Estimates for ideal, clean interfaces

{"compound": "Ta-ended TaB2(0001) covered by Os(0001)", "method": "estimated r2SCAN+rVV10", "remark": "this method has passed no lab check, and failed one on pairs that react", "interfacial work of separation [J/m²]": 6.15}
{"compound": "cubic CoSi2(110)/B2 YbIn(111) interface", "method": "estimated r2SCAN+rVV10", "interfacial work of separation [J/m²]": 2.53}